{"formula": "Ca₆NiN₅", "sg": "P6₃/mcm", "case": "S incorporated on the N sublattice", "xc": "ML-HSE06", "remark": "further charges may be stable", "E(+1/0) - E_VBM [eV]": 1.0}
{"formula": "barium tungsten oxide-II", "case": "F incorporated on the O sublattice", "xc": "ML-HSE06", "remark": "further charges may be stable", "E(+1/0) - E_VBM [eV]": 4.0}
{"formula": "Cu₃Ga₄PS₆", "sg": "R3", "case": "Ga self-interstitial", "xc": "ML-r2SCAN+rVV10 with HSE06 band edges", "remark": "further charges may be stable", "E(+1/0) - E_VBM [eV]": 1.8}
{"formula": "copper zinc silicon selenide", "sg": "P-42m", "case": "Mn incorporated on the Zn sublattice", "xc": "ML-HSE06", "remark": "further charges may be stable", "E(+1/0) - E_VBM [eV]": 0.0}
{"formula": "GdVO4", "sg": "I41/a", "case": "V on Gd's site", "xc": "ML-r2SCAN with HSE06 band edges", "remark": "further charges may be stable", "E(+1/0) - E_VBM [eV]": 2.2}
{"formula": "Si2Hg4TeO9", "sg": "P42/mmc", "case": "Si on Hg's site", "xc": "ML-HSE06", "remark": "further charges may be stable", "E(+1/0) - E_VBM [eV]": 1.7}
{"formula": "Lu₃AlO₆", "sg": "R-3", "case": "Ce incorporated on the Lu sublattice", "xc": "ML-r2SCAN with HSE06 band edges", "remark": "further charges may be stable", "E(+1/0) - E_VBM [eV]": 3.5}
{"formula": "ordered Mg₀.₂₅Zn₀.₇₅O", "sg": "Cm", "case": "Al incorporated on the Mg sublattice", "xc": "ML-r2SCAN with HSE06 band edges", "remark": "further charges may be stable", "E(+1/0) - E_VBM [eV]": 3.0}
{"formula": "Ga(IO3)3", "sg": "P63", "case": "interstitial H", "xc": "ML-r2SCAN with HSE06 band edges", "remark": "further charges may be stable", "E(+1/0) - E_VBM [eV]": 3.2}
{"formula": "wurtz-stannite Cu₂HgSiSe₄", "case": "Br incorporated on the Se sublattice", "xc": "ML-r2SCAN with HSE06 band edges", "remark": "further charges may be stable", "E(+1/0) - E_VBM [eV]": 1.0}
{"formula": "BaBr₂·6H₂O", "sg": "P321", "case": "Cl incorporated on the O sublattice", "xc": "ML-r2SCAN+rVV10 with HSE06 band edges", "remark": "further charges may be stable", "E(+1/0) - E_VBM [eV]": 3.0}
{"formula": "calcium carbonate", "sg": "Pmmn", "case": "Cl incorporated on the O sublattice", "xc": "ML-HSE06", "remark": "further charges may be stable", "E(+1/0) - E_VBM [eV]": 3.9}
{"formula": "NaRa₂PuO₆", "sg": "Fm-3m", "case": "O vacancy", "xc": "ML-HSE06", "remark": "further charges may be stable", "E(+1/0) - E_VBM [eV]": 2.6}
{"formula": "TeMo₇Se₂S₁₄", "sg": "P6₃/mmc", "case": "H at an interstitial site", "xc": "ML-HSE06", "remark": "further charges may be stable", "E(+1/0) - E_VBM [eV]": 0.9}
{"formula": "FeSF", "sg": "R-3", "case": "F-on-S antisite", "xc": "ML-r2SCAN with HSE06 band edges", "remark": "further charges may be stable", "E(+1/0) - E_VBM [eV]": 1.3}
{"formula": "indium antimonate", "sg": "P2₁/c", "case": "Sn incorporated on the In sublattice", "xc": "ML-r2SCAN with HSE06 band edges", "remark": "further charges may be stable", "E(+1/0) - E_VBM [eV]": 2.7}
{"formula": "Rb₄BiIO₈", "sg": "P1", "case": "O vacancy", "xc": "ML-r2SCAN with HSE06 band edges", "remark": "further charges may be stable", "E(+1/0) - E_VBM [eV]": 1.2}
{"formula": "NASICON-type TlTi₂(PO₄)₃", "case": "Ti self-interstitial", "xc": "ML-HSE06", "remark": "further charges may be stable", "E(+1/0) - E_VBM [eV]": 4.0}
{"formula": "barium metaniobate", "sg": "Pbam", "case": "Br incorporated on the O sublattice", "xc": "ML-DD-RSH-CAM", "remark": "further charges may be stable", "E(+1/0) - E_VBM [eV]": 4.3}
{"formula": "chalcopyrite BeGeAs₂", "case": "Ge vacancy", "xc": "ML-HSE06", "remark": "further charges may be stable", "E(+1/0) - E_VBM [eV]": 0.1}
{"formula": "Tl₃TaS₄", "sg": "P-43m", "case": "Tl self-interstitial", "xc": "ML-DD-RSH-CAM", "remark": "further charges may be stable", "E(+1/0) - E_VBM [eV]": 2.8}
{"formula": "AgZnSbS₃", "sg": "P2₁2₁2₁", "case": "Se incorporated on the Sb sublattice", "xc": "ML-HSE06", "remark": "further charges may be stable", "E(+1/0) - E_VBM [eV]": 0.9}
{"formula": "aluminium orthovanadate", "sg": "I-4", "case": "C incorporated on the O sublattice", "xc": "ML-r2SCAN with HSE06 band edges", "remark": "further charges may be stable", "E(+1/0) - E_VBM [eV]": 2.7}
{"formula": "ordered Mg₀.₃₇₅Zn₀.₃₇₅Cd₀.₂₅P₂", "sg": "P4/ncc", "case": "P vacancy", "xc": "ML-HSE06", "remark": "further charges may be stable", "E(+1/0) - E_VBM [eV]": 1.2}
{"formula": "BeZnSn₂As₄", "sg": "I-4", "case": "Ni incorporated on the Sn sublattice", "xc": "ML-HSE06", "remark": "further charges may be stable", "E(+1/0) - E_VBM [eV]": 0.0}
{"formula": "BaBeMo2O8", "sg": "P1", "case": "Mo on Be's site", "xc": "ML-r2SCAN with HSE06 band edges", "remark": "further charges may be stable", "E(+1/0) - E_VBM [eV]": 4.2}
{"formula": "beta-beryllium monoxide", "case": "C incorporated on the O sublattice", "xc": "ML-HSE06", "remark": "further charges may be stable", "E(+1/0) - E_VBM [eV]": 2.7}
{"formula": "AgMg2InSe4", "sg": "I-42m", "case": "Al on Mg's site", "xc": "ML-DD-RSH-CAM", "remark": "further charges may be stable", "E(+1/0) - E_VBM [eV]": 2.9}
{"formula": "MgGeN2", "sg": "I-42d", "case": "N vacancy", "xc": "ML-r2SCAN with HSE06 band edges", "remark": "further charges may be stable", "E(+1/0) - E_VBM [eV]": 2.7}
{"formula": "CdHg₂TeO₅", "sg": "C2/m", "case": "Li incorporated on the Hg sublattice", "xc": "ML-DD-RSH-CAM", "remark": "further charges may be stable", "E(+1/0) - E_VBM [eV]": 0.9}
{"formula": "DyBi₂O₄I", "sg": "P4/mmm", "case": "Sn incorporated on the Bi sublattice", "xc": "ML-HSE06", "remark": "further charges may be stable; 4f levels left out", "E(+1/0) - E_VBM [eV]": 0.9}
{"formula": "magnesium telluride", "sg": "P6₃/mmc", "case": "Sc incorporated on the Mg sublattice", "xc": "ML-HSE06", "remark": "further charges may be stable", "E(+1/0) - E_VBM [eV]": 1.5}